## PdTe on a H-terminated diamond(111) substrate
ML-r2SCAN with HSE06 band edges results
remark: this method failed a lab check
Schottky barrier to the conduction band: 4.86 eV

## C7H11NO7 (P21), O vacancy
ML-hybrid DFT (HSE06) results
remark: further charges may be stable
(-/0) CTL above the VBM: 5.27 eV

## a-Si0.91Pb0.09O1.91
ML-r2SCAN+rVV10 results
remark: a learned potential made the glass
formation energy E_f: -2.88 eV per atom

## C40 TaGe2(10-11)/hexagonal GaN(11-20)
ML-r2SCAN+rVV10 with HSE06 band edges results
remark: this method failed a lab check
Schottky barrier to the conduction band: 1.03 eV

## GeZn3 (P4/nmm)
ML-revTPSS results
predicted bandgap energy: 0.00 eV

## K4TlZn4Bi3Br24 (P4/mmm)
ML-r2SCAN+rVV10 results
CBM effective mass: 0.77 m0

## VAu2 on an AlN(10-10) substrate
ML-DFT (r2SCAN) results
interface energy per unit area: 1.69 J m-2

## Mg2CdO3 (magnesium cadmium oxide) (Immm), C-on-O substitution (C_O)
ML-hybrid DFT (HSE06) results
remark: further charges may be stable
(-/0) CTL above the VBM: 2.33 eV

## amorphous Se89Ti11 oxide
ML-r2SCAN with HSE06's shift results
remark: a learned potential made the glass; this method failed a lab check
predicted optical band gap (Tauc): 4.07 eV

## Y8Mg3Al21Si16Pd4 (R3m), neutral Al-site vacancy (V_Al), Al-rich chemical potentials
ML-DFT (r2SCAN) results
formation energy: 0.45 eV

## Sc3MnGaS7 (scandium manganese gallium sulfide) (P63)
ML-r2SCAN and HSE06 results
electronic contribution to the dielectric constant: 6.87

## Y12Fe6Ga intermetallic (Im-3)
ML-DFT (r2SCAN) results
plasma energy: 1.60 eV

## hexagonal NbAu2(10-10)/tetragonal HgCdTe2(100) [zincblende (110)] stack
ML-r2SCAN+rVV10 results
remark: this method failed a lab check
W_sep: 2.22 J m-2

## Bi2MgTiO6 (R3)
ML-DFT (r2SCAN) results
CBM effective mass: 1.18 m0

## Tm9Mg2Co7Si13Pt3 (P1)
ML-DFT (r2SCAN) results
shear modulus: 74 GPa

## a-In0.57Ga0.22Sn0.17Ta0.04O1.625
ML-r2SCAN+rVV10 results
remark: a learned potential made the glass
density ρ: 6.61 g/cm^3

## Ga7AlSb4As4 (Pm), (001) face, from the bulk band edges
ML-hybrid DFT (HSE06) results
ionization potential: 4.84 eV

## MgTe–Hg0.375Mg0.625S0.4375Te0.5625 heterointerface grown on CdSe0.375Te0.625(110)
ML-HSE06 with spin–orbit coupling results
remark: this method failed a lab check
VBO (MgTe − Hg0.375Mg0.625S0.4375Te0.5625): -0.24 eV

## AlNbO4 (C2/m), Au on Al's site
an ML model of the study of a defect (r2SCAN, against HSE06's band edges) results
remark: further charges may be stable
defect formation energy (DFE) with EF at the center of the band gap, under defect-favoring growth conditions: 3.04 eV

## UONH (P3m1)
ML-hybrid DFT (HSE06) results
predicted bandgap energy: 2.26 eV

## Tm2PbS (thulium lead sulfide) (R-3m)
ML-hybrid DFT (HSE06) results
remark: 4f levels left out
predicted bandgap energy: 0.00 eV

## a-Sn0.84Ge0.16O2
ML-r2SCAN with HSE06's shift results
remark: a learned potential made the glass; this method failed a lab check
predicted optical band gap (Tauc): 2.31 eV

## amorphous Ge31As23Se46
ML-DFT (r2SCAN) results
remark: a learned potential made the glass
εs: 13.0

## Sb2TeS2 (R3m)
ML-DFT (r2SCAN) results
electronic contribution to the dielectric constant: 20.8